These calculated values have been blurred a little, so none is exact.

The short answer is that the approximate hybrid DFT (HSE06) binding energy (positive if they attract) (between neutral defects) for the F–Mg complex (FO–MgAl) in theta-Al₂O₃ is 7.3 eV.
Density functional theory with approximate hybrid DFT (HSE06) puts the binding energy (positive if they attract) (between neutral defects) for P on Ge's site next to Sb on Si's site in zinc-blende SiGe (F-43m, an ordered alloy) at about 0.07 eV.
Based on approximate hybrid DFT (HSE06), the binding energy (positive if they attract) (between neutral defects) for the Al–Al complex (AlHf–AlZr) in ordered Hf₀.₅Zr₀.₅O₂ (Pc, ordered alloy phase) (remark: the host may rearrange around Al_Hf–Al_Zr(0)) is estimated at 1.44 eV.
The binding energy (positive if they attract) (between neutral defects) that approximate hybrid DFT (HSE06) assigns to Sn on Hf's site next to W on Hf's site in monoclinic HfO2 (P21/c) is 0.6 eV.
If approximate hybrid DFT (HSE06) is used for the B–Cd complex (BGa–CdGa) in gallium nitride (GaN), the resulting binding energy (positive if they attract) (between neutral defects) is about 0.6 eV.
When the Al–O complex (AlSi–ON) in sinoite (Si₂N₂O) is treated with approximate hybrid DFT (HSE06), the binding energy (positive if they attract) (between neutral defects) is 5.02 eV.
The approximate hybrid DFT (HSE06) number for the binding energy (positive if they attract) (between neutral defects) of the H–H complex (Hᵢ–Hᵢ) in cuprite Cu₂O is 1.69 eV.
Result for the Sc–Si complex (ScSi–SiC) in 4H-SiC (P6₃mc), approximate hybrid DFT (HSE06) level, binding energy (positive if they attract) (between neutral defects): 0.48 eV.
Our approximate hybrid DFT (HSE06) estimate of the binding energy (positive if they attract) (between neutral defects) for the Be–O complex (BeGa–OAs) in gallium arsenide (GaAs) is 1.1 eV.
With exchange and correlation described by approximate hybrid DFT (HSE06), the binding energy (positive if they attract) (between neutral defects) for the Si–Si complex (SiAl–SiAl) in aluminum arsenide (AlAs) is about 0.6 eV.
Our approximate hybrid DFT (HSE06) estimate of the binding energy (positive if they attract) (between neutral defects) for the P–vacancy complex (PS–VMo) in molybdenite (MoS₂) (P6₃/mmc) (remark: P_S–v_Mo(0) can rearrange into a lower defect; P_S–v_Mo can rearrange into a lower defect) is about 1.20 eV.
In approximate hybrid DFT (HSE06), the binding energy (positive if they attract) (between neutral defects) associated with the H–O complex (Hᵢ–Oᵢ) in cubic Y₂O₃ (Ia3̄) is about 3.30 eV.
The approximate hybrid DFT (HSE06) result for the binding energy (positive if they attract) (between neutral defects) of the C–Sc complex (CSi–ScSi) in 4H-SiC is 1.19 eV.
For the Ti–vacancy complex (TiHf–VSi) in zircon-type HfSiO₄ (remark: Ti_Hf–v_Si(0) can rearrange into a lower defect; the host may rearrange around Ti_Hf–v_Si(0); Ti_Hf–v_Si can rearrange into a lower defect; v_Si(0) can rearrange into a lower defect; v_Si can rearrange into a lower defect), the approximate hybrid DFT (HSE06) binding energy (positive if they attract) (between neutral defects) is about 0.4 eV.
